Estimates, from a fitted model

# ML-estimated bandgap [electronvolts]; ML-estimated bulk modulus [gigapascals]
Cs0.7Rb0.3GaS2 3.72 24.0
Gd4GaSbS6.3Se2.7 1.97 62
Ge3KP3 1.90 25.4
Ga0.75In0.25As0.173Sb0.827 0.52 58
Sr0.15Ba0.85Te 3.11 33.3
Pb0.6Fe0.4O2 1.10 140
LiTiAg3S4 2.07 41.0
TlCl3 3.41 12.9
SiSe0.1S1.9 3.33 16.6
Sb0.5Bi0.5In3S6 1.70 38.2
Sr2NaCu3S5 0.80 54
Al0.02Ga1.98O3 (space group R-3c, No. 167) 5.31 223
Bi3Br8 2.53 12.9
Rb2Mg3Sn2Te8 1.22 16.2
VO0.5S1.5 0.61 49.6
MgMoH2S2.85O2.15 2.90 22.1
Sr2YInTe5 1.42 33.0
LaDyZr2S2O5 2.95 120
Zn0.81Ga0.19O 3.38 141
TmFeO2.8S0.2 1.81 151
Na0.5K0.5F (space group Fm-3m, No. 225) 10.52 38.5
Ba4In4SiSe12 2.31 34.0
Zn0.14Mn0.86SnN2 1.64 151
CsAlHgO3 3.32 60
KBe2AuO3F2 3.01 46.2
La0.99Ca2.01Te4 1.25 38.4
Ba2.95Zn0.05In2O5F2 3.77 94
In0.82Ga1.18O3 3.59 195
GaP0.96As0.04 2.21 85
K0.6Rb1.4CaH4 4.86 19.0
CsBaBiS3 1.83 23.5
Cr2O7Pb2 2.12 53